Surrogate-model predictions

With ML-r2SCAN, we obtain for interstitial Si diffusion in GaN (P63mc) (wurtzite, charge 0) an energy barrier for diffusion (excluding formation) of 1.34 eV. With estimated HSE06, we obtain for the first-neighbour pair formed by the C interstitial and the Ta_Ge substitutional defect in alpha-quartz GeO2 (P3121) (remark: shallow levels aren't counted) an energy of the +2/+1 transition above the valence band top of 2.46 eV.